Surrogate-model predictions

## zinc-blende InP, Ga_P-O_P complex
ML-HSE06 results
charge-neutral pair binding energy: 1.02 eV